Machine-learning estimates, not calculations

ML-estimated HSE06 run on HfZrO4 in Pc, Re on Hf's site next to Re on Zr's site, an ordered alloy finished: complex binding energy (EF at midgap, energy released on pairing) = 0.17 eV
ML-estimated HSE06 run on wurtzite zinc oxide, interstitial zinc complexed with tin at the zinc position finished: complex binding energy (Sn(Zn) (q = +1) + Znᵢ (q = +2) + e⁻ ⇌ (Sn(Zn)-Znᵢ) (q = +2), energy released on pairing) = 0.05 eV